# Estimates from a network trained on simulations (not simulated directly)

Calculations on Nb(110)/LiNbO₃(112̄0) with ML-r2SCAN+rVV10 (remark: this method failed a lab check) yield a work of separation of 2.5 J/m².
Calculations on Cu₃Au(111)/quartz-structured GeO₂(0001) with ML-r2SCAN+rVV10 with HSE06 band edges yield an electron barrier of 0.5 eV.
Calculations on Cu₂KSe₄ (#121) with ML-r²SCAN yield a resistivity at 300 K of 84 μΩ cm.
Calculations on a-As₀.₁₄Sb₀.₁₃Te₀.₁₅S₀.₅₈ with an ML model of a learned potential yield a density of 3.8 g/cm³.
Calculations on Ta in Al at 800 K with ML-r²SCAN yield a free energy of segregation to grain boundaries of -0.3 eV.
With ML-r²SCAN, we obtain for Cd₄MgO₅ (#139) (at 300 K) an isotopically pure lattice thermal conductivity of 5 W/(m K).
With ML-r2SCAN+rVV10, we obtain for Al(001)/Cu₂O(111) (remark: this method failed a lab check) a work of separation of 2.4 J/m².
Calculations on amorphous Al₂O₃ with a MoMn metal gate with ML-r²SCAN (remark: a learned potential made the glass) yield a unrelaxed work of separation of 2.3 J/m².
With ML-r²SCAN, we obtain for Ca2Ta2O7 (P21) a shear modulus of 78 GPa.
Calculations on Mn₃Y₄O₁₂ (#2) with ML-r²SCAN yield a formation energy of -3.0 eV/atom.
Calculations on the ZnMg₂Te₂S (010) surface (#36) with ML-r2SCAN+rVV10 yield an ionization potential of 6.1 eV.
Calculations on Eu2H3Cl (P-3m1) with ML-r2SCAN and HSE06 yield a static dielectric constant of 12.